Surrogate-model predictions

| Crystal | Symmetry | Case | Method | Complex binding energy (energy released on pairing) for Sc(Hf)^1- + Mn(i)^5+ → (Sc(Hf)–Mn(i))^4+ [eV] |
|---|---|---|---|---|
| polar orthorhombic HfO2 | Pca21, No. 29 | complex of Mn at an interstitial site and a Sc atom occupying a Hf lattice site | ML-estimated HSE06 | 1.5 |